BaNi2O4 (space group I41/amd) was studied in ML-r2SCAN+U, where its volume equals 13.4 Å³ per atom.
Within ML-HSE06+D3, MnSn<sub>2</sub>Cs<sub>3</sub>Cl<sub>9</sub> (space group R-3m, #166) is found to have a maximum on-site magnetic moment of 4.6 μ_B.